Estimates for ideal, clean interfaces

ML-r2SCAN+rVV10 run on PdHg(111) (P4/mmm) on MgB2(10-11) (P6/mmm) finished: interface separation energy = 2.31 J m-2
ML-r2SCAN+rVV10 run on Os(0001) (P6_3/mmc) on GeO2(10-10) (P3_121) (remark: this method failed a lab check: work of separation) finished: interface separation energy = 3.48 J m-2
ML-r2SCAN+rVV10 run on P63/mmc Ho(0001) on P-6m2 WC(11-20) finished: interface separation energy = 3.92 J m-2
ML-r2SCAN+rVV10 run on HfN(100) (Fm-3m) on CaO2(001) (I4/mmm) (remark: this method failed a lab check: work of separation) finished: interface separation energy = 5.63 J m-2
ML-r2SCAN+rVV10 run on Co2Si(100) (Pnma) on Ta5Si3(110) (I4/mcm) finished: interface separation energy = 5.44 J m-2
ML-r2SCAN+rVV10 run on Lu(0001) (P6_3/mmc) on LaZn(110) (Pm-3m) finished: interface separation energy = 2.25 J m-2
ML-r2SCAN+rVV10 run on NiSb(10-10) (P6_3/mmc) on TiO2(101) (I4_1/amd) (remark: this method failed a lab check: work of separation) finished: interface separation energy = 0.36 J m-2
ML-r2SCAN+rVV10 run on Mo2B(101) (I4/mcm) on VRh3(100) (Pm-3m) finished: interface separation energy = 5.31 J m-2
ML-r2SCAN+rVV10 run on ZnAl2O4(100) (Fd-3m) on Si3Ge(110) (P-4m2) [diamond structure (100)] finished: interface separation energy = 2.53 J m-2
ML-r2SCAN+rVV10 run on WC(10-10) (P-6m2) on FePt(101) (P4/mmm) finished: interface separation energy = 3.78 J m-2
ML-r2SCAN+rVV10 run on KPrTe2(10-14) (R-3m) on ZnSe(110) (F-43m) finished: interface separation energy = 0.31 J m-2
ML-r2SCAN+rVV10 run on InN(0001)A (P6_3mc) on Ca2PI(0001) (R-3m) finished: interface separation energy = 0.56 J m-2
ML-r2SCAN+rVV10 run on CoSn2(100) (I4/mcm) on V2O5(001) (P2_1/m) (remark: this method failed a lab check: work of separation) finished: interface separation energy = 0.88 J m-2
ML-r2SCAN+rVV10 run on Ni2Si(100) (Pnma) on Ac(100) (Fm-3m) finished: interface separation energy = 3.04 J m-2
ML-r2SCAN+rVV10 run on TiAlN2(001) (P4/mmm) [rock salt (100)] on TiW(110) (Fd-3m) [bcc (110)] finished: interface separation energy = 3.32 J m-2
ML-r2SCAN+rVV10 run on Hf5Al3N(10-10) (P6_3/mcm) on GaN(11-20) (P6_3mc) (remark: this method failed a lab check: work of separation) finished: interface separation energy = 2.56 J m-2
ML-r2SCAN+rVV10 run on HoS(100) (Fm-3m) on AgInSe2(103) (I-42d) (remark: this method failed a lab check: work of separation) finished: interface separation energy = 1.07 J m-2
ML-r2SCAN+rVV10 run on P-6m2 WC(11-20) on Pnma TiSi(110) finished: interface separation energy = 3.87 J m-2
ML-r2SCAN+rVV10 run on I4/mmm TiGa3(112) on Fm-3m NaF(100) (remark: this method failed a lab check: work of separation) finished: interface separation energy = 0.38 J m-2
ML-r2SCAN+rVV10 run on P63/mmc Co(0001) on P63/mmc InGaO3(0001) (remark: this method failed a lab check: work of separation) finished: interface separation energy = 1.58 J m-2
ML-r2SCAN+rVV10 run on Ca(110) (Fm-3m) on Ba3SnO(110) (Pm-3m) finished: interface separation energy = 0.8 J m-2
ML-r2SCAN+rVV10 run on SrCl2(111) (Fm-3m) on RbPrSe2(0001) (R-3m) finished: interface separation energy = 0.19 J m-2
ML-r2SCAN+rVV10 run on NaTmS2(0001) (R-3m) on RbDyO2(0001) (R-3m) finished: interface separation energy = 1.03 J m-2
ML-r2SCAN+rVV10 run on ZrN(100) (Fm-3m) on KErTe2(10-14) (R-3m) (remark: this method failed a lab check: work of separation) finished: interface separation energy = 1 J m-2
ML-r2SCAN+rVV10 run on NdTe(100) (Fm-3m) on LaMg2(111) (Fd-3m) finished: interface separation energy = 1.14 J m-2
ML-r2SCAN+rVV10 run on Rh(111) (Fm-3m) on IrGe(011) (Pnma) finished: interface separation energy = 3.53 J m-2
ML-r2SCAN+rVV10 run on Fm-3m PtSn2(110) on Pm-3m BaSnO3(110) (remark: this method failed a lab check: work of separation) finished: interface separation energy = 1.14 J m-2
ML-r2SCAN+rVV10 run on NbPd3(001) (I4/mmm) on SrUO4(01-12) (R-3m) (remark: this method failed a lab check: work of separation) finished: interface separation energy = 2.51 J m-2
ML-r2SCAN+rVV10 run on TbAs(100) (Fm-3m) on V3B4(110) (Immm) finished: interface separation energy = 2.18 J m-2
ML-r2SCAN+rVV10 run on V(110) (Im-3m) on Na2Te(111) (Fm-3m) (remark: this method failed a lab check: work of separation) finished: interface separation energy = 0.69 J m-2
ML-r2SCAN+rVV10 run on Sc3InN(100) (Pm-3m) on LiGa(110) (Fd-3m) finished: interface separation energy = 1.74 J m-2
ML-r2SCAN+rVV10 run on CuAu(110) (P4/mmm) on VH2(110) (Fm-3m) finished: interface separation energy = 2.37 J m-2